These calculated values have been blurred a little, so none is exact

crystal  symmetry  system  method  remark  result
SiC  P63mc  migration of interstitial Hf, 4H, charge 0  approximate HSE06  The lowest form's or the saddle's largest moves, in the smaller cell and then in HSE06, add up to over 0.8 Å, so HSE06's value is less sure  migration enthalpy (within the (0 0 1) plane) 1.95 eV
zinc-blende GaAs  F-43m  S_As-Te_As complex  approximate HSE06  the host may rearrange around S_As–Te_As(0)  defect-pair binding energy for S_As(+1) + Te_As(+1) + 2 e⁻ → S_As–Te_As(0) -0.04 eV
alpha-GaN  -  C on N's site next to Ca on Ga's site  approximate HSE06  C_N–Ca_Ga(+4) may not be converged  (+4/+2) level measured from the valence band maximum 0.62 eV
alpha-Al2O3  -  one Ca atom in place of a host Al atom and the Hf_Al substitutional defect on neighbouring sites  approximate HSE06  -  transition level above valence band (+1/0) 0.69 eV